Estimated by a model fitted to DFT

## Pt(001) deposited on ZrO2(100) (polar orthorhombic hafnia structure)
estimated r2SCAN+rVV10 results
remark: this method failed a lab check: a work of adhesion's change between two substrates
work of separation: 1.5 J/m²

## R-3c LaAlO3(10-14) on Cc Cu2SnS3(010)
estimated r2SCAN+rVV10 results
work of separation: 1.2 J/m²

## Al(001) deposited on MgF2(101) (rutile structure)
estimated r2SCAN+rVV10 results
remark: this method failed a lab check: a work of adhesion's change between two substrates
work of separation: 0.3 J/m²

## Mg2Sn(111) covered by YGe(010)
estimated r2SCAN+rVV10 results
remark: this method failed a lab check: work of separation
work of separation: 1.4 J/m²

## PtSn2(110) covered by Re(10-10)
estimated r2SCAN+rVV10 results
work of separation: 2.8 J/m²

## Cu2ZnGeSe4(001) covered by GaP(110)
estimated r2SCAN+rVV10 results
work of separation: 0.6 J/m²

## Pm-3m NdCd(111) on P21/c MoO2(010)
estimated r2SCAN+rVV10 results
work of separation: 3.3 J/m²

## BaGeF6(11-20) covered by CoGa(110)
estimated r2SCAN+rVV10 results
remark: this method failed a lab check: work of separation
work of separation: 0.4 J/m²

## Ta5Ge3(110) covered by Nb3Si(110)
estimated r2SCAN+rVV10 results
work of separation: 5 J/m²

## ThSe2(100) covered by PdHg(111)
estimated r2SCAN+rVV10 results
remark: this method failed a lab check: work of separation
work of separation: 1.2 J/m²

## Cr(110) deposited on Mo5Si3(101) (W5Si3 structure)
estimated r2SCAN+rVV10 results
remark: this method has passed no lab check, and failed one on pairs that react
work of separation: 4.1 J/m²

## ZnGeAs2(101) covered by YPd3(110)
estimated r2SCAN+rVV10 results
remark: this method failed a lab check: work of separation
work of separation: 2.2 J/m²

## LiO(0001) covered by Bi(0001)
estimated r2SCAN+rVV10 results
remark: this method failed a lab check: work of separation
work of separation: 0.4 J/m²

## C2/m NbAs2(001) on Cmcm Hf3AlN(001)
estimated r2SCAN+rVV10 results
work of separation: 3.3 J/m²

## Ibam Ti6Ge5(011) on P-3m1 BaMg2As2(0001)
estimated r2SCAN+rVV10 results
remark: this method failed a lab check: work of separation
work of separation: 1.4 J/m²

## Im-3m W(100) on C2/m Ni3Sn4(20-1)
estimated r2SCAN+rVV10 results
work of separation: 3.9 J/m²

## Ta(110) on Pd2Si(11−21) (Fe2P structure)
estimated r2SCAN+rVV10 results
remark: this method has passed no lab check, and failed one on pairs that react
work of separation: 4 J/m²

## P-3m1 SnS2(0001) on Pnnm RuSb2(110)
estimated r2SCAN+rVV10 results
work of separation: 0.3 J/m²

## P-3m1 PtSe2(0001) on P63/mmc Os(10-10)
estimated r2SCAN+rVV10 results
work of separation: 1.7 J/m²

## NbP(101) covered by Ac(111)
estimated r2SCAN+rVV10 results
work of separation: 3 J/m²

## HfC(100) covered by TbTe(100)
estimated r2SCAN+rVV10 results
work of separation: 0.9 J/m²

## Zr3O(0001) covered by BaMoO3(110)
estimated r2SCAN+rVV10 results
work of separation: 3.2 J/m²

## monoclinic BiVO4(110) covered by Ni(110)
estimated r2SCAN+rVV10 results
remark: this method failed a lab check: work of separation
work of separation: 1.4 J/m²

## I41md NbAs(001) on P2/c ScNbO4(110)
estimated r2SCAN+rVV10 results
remark: this method failed a lab check: work of separation
work of separation: 1.6 J/m²

## Ca(111) covered by Ni3Sn4(001)
estimated r2SCAN+rVV10 results
work of separation: 1.9 J/m²

## LaMg(110) covered by ZrSi2(010)
estimated r2SCAN+rVV10 results
work of separation: 2.9 J/m²

## SrTiO3(100) covered by Bi2O3(10-1)
estimated r2SCAN+rVV10 results
work of separation: 1 J/m²

## Pm-3m TmIn3(100) on I41md NbAs(101)
estimated r2SCAN+rVV10 results
work of separation: 2.3 J/m²

## Cs(111) covered by Cu3Al(100)
estimated r2SCAN+rVV10 results
work of separation: 0.8 J/m²

## Pm-3m SrMg(100) on Pnma SrHfO3(010)
estimated r2SCAN+rVV10 results
remark: this method failed a lab check: work of separation
work of separation: 1.8 J/m²

## F-43m InAs(110) on F-43m TiPtGe(110)
estimated r2SCAN+rVV10 results
work of separation: 2.4 J/m²

## Ca2ZnN2(001) covered by BaAg2(011)
estimated r2SCAN+rVV10 results
remark: this method failed a lab check: work of separation
work of separation: 0.7 J/m²